Estimates for ideal, clean interfaces

1. hexagonal Zn(0001) on a cubic VTc(111) substrate: ML-r2SCAN+rVV10 separation work 3.68 J/m2
2. cubic K(111) on a cubic ZrO2(111) substrate: ML-r2SCAN+rVV10 (remark: this method failed a lab check: work of separation) separation work 0.61 J/m2
3. cubic TmTl(111) on a cubic Cu2O(111) substrate: ML-r2SCAN+rVV10 (remark: this method failed a lab check: work of separation) separation work 2.78 J/m2
4. monoclinic NbSb2(001) on an orthorhombic BaPbO3(121) substrate: ML-r2SCAN+rVV10 (remark: this method failed a lab check: work of separation) separation work 4.16 J/m2
5. interface between Ru(0001) and B-terminated YB2(0001): ML-r2SCAN+rVV10 (remark: this method has passed no lab check, and failed one on pairs that react) ideal work of separation (W_sep) 5.95 J/m2
6. Pm-3n V3Si(111) on Pm-3m ScPd3(111): ML-r2SCAN+rVV10 separation work 3.58 J/m2
7. SnSe(100) (Pnma) on a hexagonal YSF(0001) substrate: ML-r2SCAN+rVV10 separation work 0.37 J/m2
8. Fd-3m LaMg2(111) on R-3m MgAl2Se4(0001): ML-r2SCAN+rVV10 (remark: this method failed a lab check: work of separation) separation work 0.46 J/m2
9. monoclinic HfTe3(001) on an orthorhombic WTe2(001) substrate: ML-r2SCAN+rVV10 separation work 0.3 J/m2
10. P-421c Pd4S(110) on I4/mmm Y2BiO2(101): ML-r2SCAN+rVV10 separation work 2.58 J/m2
11. interface between Cu3Au(111) and VN(001): ML-r2SCAN+rVV10 (remark: this method has passed no lab check, and failed one on pairs that react) ideal work of separation (W_sep) 1.66 J/m2
12. tetragonal SnO2(101) on an orthorhombic PdF4(110) substrate: ML-r2SCAN+rVV10 separation work 1.1 J/m2
13. P63/mmc Zn(10-10) on Pnma HfSi(210): ML-r2SCAN+rVV10 separation work 1.91 J/m2
14. hexagonal Er(10-10) on a cubic YB12(100) substrate: ML-r2SCAN+rVV10 separation work 3.94 J/m2
15. hexagonal Zn(0001) on a cubic AlSb(100) substrate: ML-r2SCAN+rVV10 (remark: this method failed a lab check: work of separation) separation work 1.04 J/m2
16. cubic Pd(110) on a cubic CsAu(110) substrate: ML-r2SCAN+rVV10 (remark: this method failed a lab check: work of separation) separation work 1.56 J/m2